Estimated by a model fitted to DFT

Crystal; Method; Remark; Work of separation [J/m2]
Ga₂Te₅ (101) [I4/m]/CuAlSe₂ (110) [I4̄2d] stack; ML-estimated r²SCAN+rVV10; -; 0.79
NdZn (110) [Pm3̄m]/HfO₂ (101) [P4₂/nmc] stack; ML-estimated r²SCAN+rVV10; this method failed a lab check: work of separation; 1.34
SnO₂ (110) [P4₂/mnm]/ScNiBi (110) [F4̄3m] stack; ML-estimated r²SCAN+rVV10; -; 1.68
MgAu (110) [Pm3̄m]/HfS₂ (0001) [P3̄m1] stack; ML-estimated r²SCAN+rVV10; this method failed a lab check: work of separation; 0.67
Nb (110) [Im3̄m]/NbAs (001) [I4₁md] stack; ML-estimated r²SCAN+rVV10; -; 4.78
TiSe₂ (0001) [P3̄m1]/Ti₃InN (100) [Pm3̄m] stack; ML-estimated r²SCAN+rVV10; -; 1.75
In₂O₃ (112̄0) (corundum structure) covered by Cu (111); ML-estimated r²SCAN+rVV10; this method failed a lab check: a work of adhesion's change between two substrates; 1.5
Ni₃Ge (110) [Pm3̄m]/AgScSe₂ (101̄0) [P3̄m1] stack; ML-estimated r²SCAN+rVV10; this method failed a lab check: work of separation; 2.26
Ti₂AlC (0001) [P6₃/mmc]/SrP (101̄0) [P6̄2m] stack; ML-estimated r²SCAN+rVV10; this method failed a lab check: work of separation; 2.51
CuGaSe₂ (110) [I4̄2d]/InGaSb₂ (100) [P4̄m2] [zincblende (110)] stack; ML-estimated r²SCAN+rVV10; -; 0.48
ScGe (001) [Cmcm]/RbO (011) [Immm] stack; ML-estimated r²SCAN+rVV10; this method failed a lab check: work of separation; 0.39
IrSi (011) (MnP type) covered by Al (001); ML-estimated r²SCAN+rVV10; this method has passed no lab check, and failed one on pairs that react; 2.7
Ni₂Si (001) [Pnma]/Sn (100) [I4₁/amd] stack; ML-estimated r²SCAN+rVV10; -; 2.42
ScB₂ (112̄0) [P6/mmm]/Mo₂B (101) [I4/mcm] stack; ML-estimated r²SCAN+rVV10; -; 4.47
P42/mnm MoO2(100) on Fd-3m Bi2Ir2O7(100); ML-estimated r²SCAN+rVV10; -; 1.1
PdHg (101) [P4/mmm]/NbGe₂ (101̄0) [P6₂22] stack; ML-estimated r²SCAN+rVV10; -; 2.26